Estimated by a model fitted to DFT

* CdGeAs$_{2}$(101)/MoSe$_{2}$(0001): surrogate r2SCAN+rVV10 work per unit area to separate the interface into two free surfaces 0.25 J/m²
* Pd(111) on a TiAl-ended Ti$_{3}$AlN(111) substrate: surrogate r2SCAN+rVV10 (remark: this method has passed no lab check, and failed one on pairs that react) reversible work per unit area to separate the interface into two free surfaces 5.26 J/m²
* Y$_{5}$Si$_{3}$(0001)/Ta$_{2}$C(0001): surrogate r2SCAN+rVV10 work per unit area to separate the interface into two free surfaces 3.76 J/m²
* CoGe$_{2}$(110)/Sb$_{2}$Se$_{3}$(100): surrogate r2SCAN+rVV10 (remark: this method failed a lab check: work of separation) work per unit area to separate the interface into two free surfaces 1.01 J/m²
* I4/mmm WSi2(001) on I4/mmm K2HgO2(001): surrogate r2SCAN+rVV10 (remark: this method failed a lab check: work of separation) work per unit area to separate the interface into two free surfaces 0.43 J/m²
* Ga(010) on Mo5Si3(101) (W5Si3 structure): surrogate r2SCAN+rVV10 (remark: this method has passed no lab check, and failed one on pairs that react) reversible work per unit area to separate the interface into two free surfaces 2.98 J/m²
* I4/m Nb5Se4(100) on P-62m SrAs(10-10): surrogate r2SCAN+rVV10 (remark: this method failed a lab check: work of separation) work per unit area to separate the interface into two free surfaces 0.82 J/m²
* Ge(111)/Sr$_{4}$P$_{2}$O(001): surrogate r2SCAN+rVV10 work per unit area to separate the interface into two free surfaces 1.05 J/m²